Approximate values from a learned model (not calculations)

According to ML-r2SCAN+rVV10, the TiAg2Cl6 bilayer (remark: this method failed a lab check) has a work of separation of 0.237 J/m².
According to ML-r2SCAN+rVV10, the CuTe2Br bilayer (remark: this method failed a lab check) has a work of separation of 0.314 J/m².
According to ML-r2SCAN+rVV10, the AsS2O5(OH) bilayer (remark: this method failed a lab check) has a work of separation of 0.225 J/m².
According to ML-r2SCAN+rVV10, the GeBi2Se4 bilayer (remark: this method failed a lab check) has a work of separation of 0.302 J/m².
According to ML-r2SCAN+rVV10, the SnAs bilayer (remark: this method failed a lab check) has a work of separation of 0.356 J/m².
At the ML-r2SCAN+rVV10 level, the SrCd2Se6 bilayer (remark: this method failed a lab check) shows a work of separation of 0.370 J/m².
At the ML-r2SCAN+rVV10 level, bilayer MgMoTeO6 (remark: this method failed a lab check) shows a work of separation of 0.513 J/m².
At the ML-r2SCAN+rVV10 level, the CdPSe3 bilayer (remark: this method failed a lab check) shows a work of separation of 0.249 J/m².